crystal & space group & system & theory & remark & result \\
\hline
amorphous Si52Ta37Al11 oxynitride with 16% N & - & - & ML-r²SCAN & a learned potential made the glass & predicted gap with tail states 2.86 eV \\
monoclinic TaS$_{3}$(10$\bar{2}$) on an orthorhombic SrSi$_{6}$N$_{8}$(100) substrate & - & - & ML-r2SCAN+rVV10 with HSE06 band edges & this method failed a lab check & electron barrier 2.11 eV \\
Yb3Ge5 on ZnO(10-10) & - & - & ML-r2SCAN with HSE06 band edges & this method failed a lab check & electron barrier -0.27 eV \\
Co$_{2}$CaSiP & I4mm & - & ML-r²SCAN & - & mean linear thermal expansion at 300 K 10.7 ppm/K \\
a-Ni–Si–O (48 at.% Ni, 43 at.% Si and 9 at.% O, 2.877 g/cm3) & - & - & ML-r²SCAN & a learned potential made the glass & static dielectric constant 16.7 \\
InAg$_{2}$Ca$_{2}$ & Immm & - & ML-r²SCAN & - & bulk modulus 47.7 GPa \\
In$_{0.1875}$Al$_{0.125}$Ga$_{0.6875}$As/InP$_{0.75}$As$_{0.25}$ heterojunction, pseudomorphic on Zn$_{0.375}$Cd$_{0.625}$Se(001) & - & - & ML-HSE06 with spin–orbit coupling & this method failed a lab check & electron barrier from the first layer into the second -0.03 eV \\
GaScCu$_{2}$O$_{4}$ & P$\bar{3}$m1 & zirconium dopant on a scandium site & ML-r2SCAN with HSE06 band edges & further charges may be stable & transition level above valence band (+1/0) 2.44 eV \\
Sr$_{2}$Cu$_{3}$SbO$_{6}$ & R$\bar{3}$c & (11$\bar{2}$0) face & ML-r²SCAN & - & ionization potential 3.61 eV \\
ZnPd$_{2}$Sc & P$\bar{6}$2m & - & ML-r²SCAN & - & bulk modulus 131 GPa \\
RhWGe & F$\bar{4}$3m & - & ML-HSE06 & - & predicted band gap 0.00 eV \\
gallium tantalate & Pnc2 & magnesium dopant on a gallium site & an ML model of the study of a defect (r2SCAN, against HSE06's band edges) & further charges may be stable & defect's formation energy in mid-gap, under the growth that favours it 0.22 eV \\
crystalline Hf$_{3}$Al on top of a-HfO$_{2}$, with 4.5 interfacial O atoms per nm² & - & - & ML-r²SCAN & a learned potential made the glass & unrelaxed work of separation 3.50 J/m² \\
hexagonal Ho(10$\bar{1}$0)/orthorhombic Rb$_{2}$PtS$_{2}$(011) stack & - & - & ML-r2SCAN+rVV10 & this method failed a lab check & work of separation 0.99 J/m² \\
Cd$_{5}$ZnMn$_{2}$Se$_{4}$S$_{4}$ & Cm & - & ML-HSE06 & - & predicted band gap 2.07 eV \\
amorphous Hf45Si41Ge14 oxide & - & - & ML-r²SCAN & a learned potential made the glass & static dielectric constant 9.1 \\
Ir$_{2}$Nb$_{2}$Ta & C2/c & - & ML-r²SCAN & - & shear modulus 98 GPa \\
a-Si-La-Al-O-N (cation ratio Si:La:Al = 64:28:8, N/(N+O) = 0.58) & - & - & ML-r2SCAN+rVV10 & a learned potential made the glass & Young's modulus 127 GPa \\
amorphous As51Sb23Se26 & - & - & ML-r2SCAN+rVV10 & a learned potential made the glass & formation energy 0.03 eV/atom \\
Ga$_{2}$Ag$_{2}$TeS$_{3}$ & C2 & vacant gallium site, growth conditions giving the lowest defect formation energy & ML-r2SCAN with HSE06 band edges & further charges may be stable & formation energy with Fermi level in mid gap 2.29 eV \\
FeCd$_{2}$F$_{6}$ & P2$_{1}$2$_{1}$2 & - & ML-r2SCAN+U & - & shear modulus 23.3 GPa \\
K0.5Na0.5SbO3/PbTiO3 on AgTaO3(001) & - & - & an ML model of a dielectric-dependent hybrid with spin–orbit coupling & this method failed a lab check & hole barrier from the first layer into the second -1.77 eV \\
C6O3N6 & P63/m & (0001) surface & ML-r²SCAN & - & ionization potential 7.86 eV \\
ScPd2Ga on 3C-SiC(110) & - & - & ML-r2SCAN with HSE06 band edges & this method failed a lab check & electron barrier 0.68 eV \\